All results below come from a machine-learned surrogate that estimates what the named method would give; none is a calculation or measurement. Some random noise has been added.

Question: For a single Pt interstitial at the plane of contact between ZrSi2 (C49) and SiGe(110) (remark: an idealized interface), what is the interface segregation energy (referenced to the dopant inside the semiconductor, negative if the best interface site attracts it) in ML-estimated r2SCAN? Answer: -2.5 eV.
When substitutional Pd on the Ge site with an interstitial vanadium atom as its nearest neighbour in germanium is treated with ML-estimated HSE06, the binding energy (drop in energy from two distant neutral defects to one neutral pair) is 1.8 eV.
Within ML-estimated HSE06, the trap binding energy (last interstitial only, all species neutral, positive if trapped) for a single TeV defect in germanium after capturing an interstitial H atom comes to 1.9 eV.
Q: What is the ML-estimated HSE06 association energy (energy released on pairing, with all species neutral) for an interstitial Pt atom and the Ru interstitial on neighbouring sites in germanium? A: 1.3 eV.
Density functional theory with ML-estimated HSE06 puts the neutral complex binding energy for the 1NN complex of an interstitial Nb atom with Sr substituting for Ge in SiGe, ordered as zinc blende (the real alloy is random) at about 2.8 eV.
The ML-estimated HSE06 value of the pair binding energy for the C_i defect next to B at an interstitial site in bulk 2H-WSe2 (remark: all defects neutral) is about 0.6 eV.
Our ML-estimated r2SCAN estimate of the work of separation for a layer of Co(0001) on a substrate of TiC(110) (rock salt structure) with 6.6 atoms/nm² of B sandwiched between them (remark: not checked against measurements) is 4.7 J/m².
Based on ML-estimated HSE06, the interstitial-to-cluster binding energy for an extra Nb atom between lattice sites bound to a vacancy with three Al on neighbouring lattice sites in Si (Fd-3m) (remark: all defects neutral) is estimated at 1.9 eV.
For the neutral-pair binding energy of one Fe atom in place of a host Ge atom and B on the Si sublattice side by side in SiGe, ML-estimated HSE06 yields 0.3 eV.
The ML-estimated r2SCAN result for the interfacial dopant segregation energy of a single Sc interstitial at the plane of contact between Gd5Si3 and Ge(111) (remark: an idealized interface) is about -3.1 eV.
